Machine-learning estimates, not calculations

[ML-predicted r2SCAN+rVV10] orthorhombic LaScO₃(001) with a tetragonal Pt₂Si(100) overlayer (remark: this method failed a lab check: work of separation): separation work = 1.7 J/m²
[ML-predicted r2SCAN+rVV10] body-centered cubic Na(111) with a cubic V₃Sb(111) overlayer: separation work = 1.2 J/m²
[ML-predicted r2SCAN+rVV10] cubic BaSe(100) with a hexagonal MgB₂(101̄1) overlayer (remark: this method failed a lab check: work of separation): separation work = 0.7 J/m²
[ML-predicted r2SCAN+rVV10] cubic CaSe(100) with a tetragonal GeO₂(110) overlayer: separation work = 0.6 J/m²
[ML-predicted r2SCAN+rVV10] tetragonal AgYTe₂(001) with a sillenite-type Bi₁₂GeO₂₀(100) overlayer: separation work = 0.8 J/m²
[ML-predicted r2SCAN+rVV10] pyrochlore La₂Sn₂O₇(100) with a TiO₂(112) (I4₁/amd) overlayer: separation work = 1.7 J/m²
[ML-predicted r2SCAN+rVV10] cubic pyrochlore Ca₂Ta₂O₇(110) with a cubic NaBr(110) overlayer: separation work = 0.4 J/m²
[ML-predicted r2SCAN+rVV10] hexagonal ZnO(101̄0) with an orthorhombic AlGaN₂(110) [wurtzite (10-10)] overlayer: separation work = 3.5 J/m²
[ML-predicted r2SCAN+rVV10] Pd(001) deposited on O-ended PdCoO₂(0001) (remark: this method has passed no lab check, and failed one on pairs that react): ideal work of separation (W_sep) = 2.5 J/m²
[ML-predicted r2SCAN+rVV10] monoclinic Al₂O₃(100) with an orthorhombic perovskite SrNbO₃(101) overlayer (remark: this method failed a lab check: work of separation): separation work = 1.8 J/m²
[ML-predicted r2SCAN+rVV10] tetragonal YSi₂(101) with a cubic PdCu₃(100) overlayer: separation work = 2.9 J/m²
[ML-predicted r2SCAN+rVV10] cubic Li₂Te(111) with an orthorhombic RuGa₂(001) overlayer: separation work = 0.9 J/m²
[ML-predicted r2SCAN+rVV10] tetragonal CuInS₂(110) with a rhombohedral Pt₃Te₄(0001) overlayer (remark: this method failed a lab check: work of separation): separation work = 0.4 J/m²
[ML-predicted r2SCAN+rVV10] Cmcm ZrSi(111) on I41/amd WB(001): separation work = 3.4 J/m²
[ML-predicted r2SCAN+rVV10] rhombohedral NaInS₂(101̄4) with a tetragonal K₂MgH₄(001) overlayer: separation work = 0.5 J/m²
[ML-predicted r2SCAN+rVV10] tetragonal Co₂B(211) with a tetragonal VNi₃(001) overlayer: separation work = 5.5 J/m²
[ML-predicted r2SCAN+rVV10] rhombohedral Ba₃W₂O₉(112̄0) with a rhombohedral Ti₂O₃(112̄0) overlayer (remark: this method failed a lab check: work of separation): separation work = 1 J/m²
[ML-predicted r2SCAN+rVV10] orthorhombic Ta₅B₆(111) with a C11b TaNi₂(110) overlayer: separation work = 4.8 J/m²
[ML-predicted r2SCAN+rVV10] Pn-3m Cu2O(110) on P21/m HfS3(001): separation work = 0.8 J/m²
[ML-predicted r2SCAN+rVV10] trigonal Mg₃Sb₂(0001) with a rutile-type RuO₂(101) overlayer (remark: this method failed a lab check: work of separation): separation work = 1.7 J/m²
[ML-predicted r2SCAN+rVV10] Fm-3m Al(110) on I41/a CaMoO4(101) (remark: this method failed a lab check: work of separation): separation work = 0.9 J/m²
[ML-predicted r2SCAN+rVV10] cubic CoAl(100) with a TaN(112̄0) (P6̄2m) overlayer: separation work = 4.2 J/m²
[ML-predicted r2SCAN+rVV10] cubic BaSe(100) with a monoclinic TaON(100) overlayer: separation work = 0.6 J/m²
[ML-predicted r2SCAN+rVV10] Ga(010) deposited on tetragonal zirconia-structured HfO₂(001) (remark: this method failed a lab check: a work of adhesion's change between two substrates): ideal work of separation (W_sep) = 0.9 J/m²